Formula  Space group  Case  Functional  Remark  (1+/0) level relative to the valence band maximum [eV]
BaZn<sub>2</sub>(AsO<sub>4</sub>)<sub>2</sub>  P2<sub>1</sub>/c, monoclinic  Cl replacing O (Cl<sub>O</sub>)  ML-DD-RSH-CAM  further charges may be stable  5.3
LaRhSe3  Pnma  Se on La's site  ML-r2SCAN+rVV10 with HSE06 band edges  further charges may be stable  0.3
ordered MgS<sub>0.875</sub>Se<sub>0.125</sub>  F-43m, cubic  antisite Se on the Mg sublattice (Se<sub>Mg</sub>)  ML-DFT-HSE06  further charges may be stable  1.1
potassium zirconate  C2/m, monoclinic  Zr interstitial (Zr<sub>i</sub>)  ML-r2SCAN with HSE06 band edges  further charges may be stable  4.9
HfSnSi<sub>2</sub>O<sub>7</sub>  C2, monoclinic  Cr replacing Hf (Cr<sub>Hf</sub>)  ML-r2SCAN with HSE06 band edges  further charges may be stable  0.7
BiIn<sub>2</sub>Se<sub>4</sub>  P4/nnc, tetragonal  interstitial Li atom (Li<sub>i</sub>)  ML-r2SCAN+rVV10 with HSE06 band edges  further charges may be stable  2.2
Mg<sub>2</sub>Al<sub>3</sub>Sb<sub>3</sub>P<sub>2</sub>  P6<sub>3</sub>mc, hexagonal  Al interstitial (Al<sub>i</sub>)  ML-DD-RSH-CAM  further charges may be stable  1.2
Mo<sub>2</sub>O<sub>4</sub>(P<sub>2</sub>O<sub>7</sub>)  Pnma, orthorhombic  interstitial H atom (H<sub>i</sub>)  ML-r2SCAN with HSE06 band edges  further charges may be stable  2.9